Mg3Te2Se in Immm was studied in ML-r²SCAN+rVV10, where its atomisation energy per atom equals 3.37 eV/atom.
Tl<sub>2</sub>SrPbSi<sub>2</sub>P<sub>6</sub> in P-1 was studied in ML-r²SCAN+rVV10, where its atomisation energy per atom equals 3.72 eV/atom.
Within ML-r²SCAN, Mg<sub>7</sub>Zr<sub>8</sub>Ga in P-4n2 is found to have an atomisation energy per atom of 3.85 eV/atom.
Within ML-r²SCAN+rVV10, Rb<sub>2</sub>KRuBr<sub>6</sub> in I4/m is found to have an atomisation energy per atom of 3.14 eV/atom.
Within ML-r²SCAN, MnV<sub>10</sub>Ir<sub>22</sub>Pt in P2<sub>1</sub> is found to have an atomisation energy per atom of 6.81 eV/atom.
Within ML-r²SCAN+rVV10, Ta<sub>5</sub>Mo<sub>2</sub>Ir<sub>21</sub>Pd<sub>2</sub>N<sub>12</sub> in I-4m2 is found to have an atomisation energy per atom of 7.06 eV/atom.
Within ML-r²SCAN+rVV10, LiCdGaS<sub>3</sub> in Cc is found to have an atomisation energy per atom of 3.57 eV/atom.
Within ML-r²SCAN+rVV10, KLiRh3Zn2Ga3 in P4/nmm is found to have an atomisation energy per atom of 3.74 eV/atom.
SrMg<sub>2</sub>MnZn<sub>2</sub>Ir in I4/mmm was studied in ML-r²SCAN, where its atomisation energy per atom equals 2.87 eV/atom.
Within ML-r²SCAN, La<sub>2</sub>RuZn<sub>3</sub>Sn<sub>2</sub> in P3m1 is found to have an atomisation energy per atom of 3.59 eV/atom.
ordered In<sub>0.2</sub>Ga<sub>0.8</sub>Sb in I-4 was studied in ML-r²SCAN+rVV10, where its atomisation energy per atom equals 3.05 eV/atom.
Within ML-r²SCAN, NpAgHfS<sub>3</sub> in P2<sub>1</sub>/m is found to have an atomisation energy per atom of 5.30 eV/atom.
Within ML-r²SCAN, Rb<sub>23</sub>Zn<sub>11</sub>Au<sub>2</sub>O<sub>36</sub> in Pm is found to have an atomisation energy per atom of 3.25 eV/atom.
Within ML-r²SCAN, Sr₂TmCu₃S₅ in P2/c is found to have an atomisation energy per atom of 4.64 eV/atom.
Y<sub>4</sub>NCl<sub>6</sub> in Pbam was studied in ML-r²SCAN+rVV10, where its atomisation energy per atom equals 5.14 eV/atom.
MnCu<sub>3</sub>Sb<sub>2</sub> in P4mm was studied in ML-r²SCAN, where its atomisation energy per atom equals 3.35 eV/atom.
Within ML-r²SCAN, Tb2BeO4 in I4/mmm is found to have an atomisation energy per atom of 6.81 eV/atom.
Within ML-r²SCAN, NdHf<sub>3</sub>N<sub>4</sub> in Pm-3m is found to have an atomisation energy per atom of 7.11 eV/atom.
Within ML-r²SCAN, Ca<sub>2</sub>Pt<sub>3</sub>Al<sub>5</sub> in Ibam is found to have an atomisation energy per atom of 4.88 eV/atom.
Within ML-r²SCAN, Ti<sub>2</sub>IrRu in P4/mmm is found to have an atomisation energy per atom of 6.63 eV/atom.
InSc2TaO8 in Pnnm was studied in ML-r²SCAN, where its atomisation energy per atom equals 6.29 eV/atom.
Sr2ZnAgO4 in P4/mmm was studied in ML-r²SCAN, where its atomisation energy per atom equals 4.32 eV/atom.
BiSbAs2 in Pm was studied in ML-r²SCAN+rVV10, where its atomisation energy per atom equals 2.84 eV/atom.
WSi in P4/nmm was studied in ML-r²SCAN, where its atomisation energy per atom equals 6.55 eV/atom.